## RbAsSe2 [P-1, no. 2]
ML-DFT-r2SCAN results
r2SCAN-calculated ε_inf: 5.2

## ZrAlCo2Cu6Pt13 [C2/m, no. 12]
ML-DFT-r2SCAN results
G-modulus: 80 GPa

## YB12 on ZnTe(110)
ML-r2SCAN with HSE06 band edges results
remark: this method failed a lab check
Schottky barrier to the conduction band: 0.9 eV

## Al-Zn-In-Sn-O glass (cation ratio Al:Zn:In:Sn = 34:28:23:15)
ML-DFT-r2SCAN results
remark: a learned potential made the glass
static dielectric constant: 13

## film of Ga3La on a-Al2O3, with 2 O/nm² at the interface
ML-DFT-r2SCAN results
remark: a learned potential made the glass
unrelaxed work of separation: 2.0 J m-2

## Au(111) on SrO(110) (rock salt structure)
ML-r2SCAN+rVV10 with HSE06 band edges results
Schottky barrier to the conduction band: 2.5 eV

## Mg2GaGe2P5(10-1) surface [P2_1/m, no. 11]
ML-DFT-r2SCAN results
surface energy σ: 0.7 J m-2

## Co2Al(110) surface [Cmcm, no. 63]
ML-DFT-r2SCAN results
surface energy σ: 2.4 J m-2

## Zr3Ni4Si2 [P-62m, no. 189]
ML-DFT-r2SCAN results
G-modulus: 74 GPa

## Mo, dilute Pd solute
ML-DFT-r2SCAN results
solution energy referenced to the solute's elemental chemical potential: 1.0 eV

## Hf2Ti4Sn3C3 [C2/c]
ML-DFT-r2SCAN results
free-carrier plasma frequency: 3.9 eV

## Zr3Ir on 6H-SiC(000-1)
ML-r2SCAN with HSE06 band edges results
remark: this method failed a lab check
Schottky barrier to the conduction band: 1.1 eV